| formula | symmetry | system | functional | remark | result |
|---|---|---|---|---|---|
| Sc3Cu3GeSi2(11-21) slab | P-62m, No. 189 | - | ML-r²SCAN | - | surface energy per unit area 1.60 J/m2 |
| K2CdZrO4 | Pnma, No. 62 | 300 K | ML-r²SCAN | - | lattice contribution to thermal conductivity in the isotopically pure limit 1.60 W/m-K |
| AgCr(PO4)2 | P-1, No. 2 | - | ML-r²SCAN+U | - | estimated bandgap energy 0.14 eV |
| amorphous Fe55Al26Sr19 oxynitride with 42% N | - | - | ML-r²SCAN+rVV10 | a learned potential made the glass | Young's modulus 102 GPa |
| bilayer CuC2S2O6F6 | - | - | ML-r²SCAN+rVV10 | this method failed a lab check | work of separation W_sep 0.162 J/m2 |
| Hf3Sb2N2 | R-3m, No. 166 | neutral N monovacancy, N-rich regime | ML-r²SCAN | - | formation energy 3.91 eV |
| Rb3NaCa2F9 | P-3m1, No. 164 | - | ML-r²SCAN | - | Drude plasma energy ħΩ_p 0.43 eV |
| PtSiSb | Pbca | Se on Sb's site, in the growth that favours it most | ML-r²SCAN with HSE06 band edges | further charges may be stable | midgap formation energy 0.69 eV |
| TbP2H12C8N3O10 | P212121 | - | ML-r²SCAN+rVV10 | - | hole effective mass 9.7 m_0 |
| Pb2HgF6 | Cmce | - | ML-r²SCAN | - | G 20.8 GPa |
| CaZn2In5 | Immm | - | ML-r²SCAN | - | Drude plasma energy ħΩ_p 5.58 eV |
| Y2SiO5 (10-1) (C2/c) covered by CuSbS2 (001) (Pnma) | - | - | ML-r²SCAN+rVV10 with HSE06 band edges | - | valence band offset Ev(CuSbS2) − Ev(Y2SiO5) 2.75 eV |
| ThIr5 (0001) (P6/mmm)/RbDyS2 (10-14) (R-3m) stack | - | - | ML-r²SCAN+rVV10 with HSE06 band edges | this method failed a lab check; 4f levels left out | n-type Schottky barrier 0.98 eV |
| Ba2CaZrS5 | Cmc21 | - | ML-r²SCAN+rVV10 | - | bulk elastic modulus 47.2 GPa |
| monolayer HfS2 on Cr(110) | - | - | ML-r²SCAN+rVV10 with HSE06 band edges | this method failed a lab check | n-type Schottky barrier 0.49 eV |
| Pt3In2 | Pmma | neutral Pt vacancy, Pt-rich | ML-r²SCAN | - | formation energy 0.69 eV |
| KNb2Cl11 | P-1, No. 2 | - | ML-r²SCAN+rVV10 | - | hole effective mass 6.9 m_0 |
| amorphous Si70Mg16La14 oxynitride with 15% N | - | - | ML-r²SCAN | a learned potential made the glass | estimated electronic gap counting tail states 3.64 eV |
| Pr4Al2SnTe2O16 | I-4m2, No. 119 | Al-on-Sn antisite defect | ML-DD-RSH-CAM | further charges may be stable; 4f levels left out | (0/-1) charge transition level above the VBM 1.37 eV |
| Dy2TcRhO8 | P212121 | - | ML-r²SCAN | - | ΔEf -2.41 eV/atom |
| 2L-MoCdTeO6 | - | - | ML-r²SCAN+rVV10 | this method failed a lab check | work of separation W_sep 0.552 J/m2 |
| Au (111) (Fm-3m)/InGaAs2 (112) (P-4m2) [zincblende (110)] stack | - | - | ML-r²SCAN+rVV10 with HSE06 band edges | this method failed a lab check | n-type Schottky barrier 0.13 eV |
| monolayer ZrNCl on Fe(100) | - | - | ML-r²SCAN+rVV10 | - | Wad (unrelaxed) 0.69 J/m2 |
| K3AmPtRhI8F6 | P-1, No. 2 | - | ML-r²SCAN | - | me* 6.4 m_0 |